Learned estimates of DFT results for real and hypothetical materials (not first-principles results).

* Y5Sn3/ZnO(000-1) stack: ML-r2SCAN with HSE06 band edges (remark: this method failed a lab check) electron barrier 0.02 eV
* TaB on SiGe(110): ML-r2SCAN with HSE06 band edges (remark: this method failed a lab check) electron barrier 0.63 eV
* Hf5Ge3/F-terminated diamond(111) stack: ML-r2SCAN with HSE06 band edges (remark: this method failed a lab check) electron barrier 0.43 eV
* TiGa3/H-terminated diamond(110) stack: ML-r2SCAN with HSE06 band edges (remark: this method failed a lab check) electron barrier 4.91 eV
* Mo3Si/α-Ga2O3(0001) stack: ML-r2SCAN with HSE06 band edges (remark: this method failed a lab check) electron barrier 0.63 eV
* IrO2/AlGaN2(000-1) stack: ML-r2SCAN with HSE06 band edges (remark: this method failed a lab check) electron barrier 3.12 eV
* YPd3/ZnTe(110) stack: ML-r2SCAN with HSE06 band edges (remark: this method failed a lab check) electron barrier 0.98 eV
* ZrGa2/F-terminated diamond(001) stack: ML-r2SCAN with HSE06 band edges (remark: this method failed a lab check) electron barrier 0.67 eV